Surrogate-model predictions

When C on O's site next to a vacancy of Al in theta-Al2O3 [C2/m] is calculated with estimated HSE06 (remark: shallow levels aren't counted), the E(3+/4+) - E_VBM is 0.58 eV. When substitutional Ca on the Hf site complexed with substitutional Be on the Hf site in monoclinic HfO2 [P2_1/c] is calculated with ML-predicted HSE06, the pairing energy (neutral defects, > 0 is attractive) is 1.64 eV.